Estimates for ideal, clean interfaces

Within estimated r2SCAN+rVV10, Cmcm FeAl6(100)/Pa-3 ruthenium ditelluride (110) (remark: this method failed a lab check: work of separation) is found to have a work of separation of 1.9 J/m².
Within estimated r2SCAN+rVV10, Fm-3m palladium(110)/Pm-3m thallium bromide (110) (remark: this method failed a lab check: work of separation) is found to have a work of separation of 1.5 J/m².
Pm-3m nickel monoaluminide (111)/I4/mmm tungsten disilicide (110) was studied in estimated r2SCAN+rVV10, where its work of separation equals 4.1 J/m².
Within estimated r2SCAN+rVV10, I4/mmm WSi2(001) on I4/mcm Zr2Si(101) is found to have a work of separation of 4 J/m².
Within estimated r2SCAN+rVV10, R-3m RbTbS2(10-14)/R-3m RbHoS2(10-14) is found to have a work of separation of 1 J/m².
Within estimated r2SCAN+rVV10, P63/mmc strontium(0001)/P21/c NdCuS2(001) (remark: this method failed a lab check: work of separation) is found to have a work of separation of 1.3 J/m².
Within estimated r2SCAN+rVV10, P-6m2 zirconium monotelluride (10-11)/C2/m yttrium disilicate (010) (remark: this method failed a lab check: work of separation) is found to have a work of separation of 1.3 J/m².
Within estimated r2SCAN+rVV10, Pb(001) on Sr2TiO4(001) (K2NiF4 structure) (remark: this method failed a lab check: a work of adhesion's change between two substrates) is found to have a work of separation of 0.5 J/m².
Within estimated r2SCAN+rVV10, F-43m cadmium sulfide (100)/I-4 zinc indium selenide (100) is found to have a work of separation of 1 J/m².
Cc gallium(III) selenide (010)/P-4m2 Si3Ge(112) [diamond structure (110)] was studied in estimated r2SCAN+rVV10, where its work of separation equals 1.7 J/m².
Pm-3n V3Sn(100)/R-3c aluminum fluoride (01-12) was studied in estimated r2SCAN+rVV10 (remark: this method failed a lab check: work of separation), where its work of separation equals 1.1 J/m².
Within estimated r2SCAN+rVV10, Pa-3 PtAs2(100) on I-42m Cu2CdGeTe4(001) is found to have a work of separation of 1 J/m².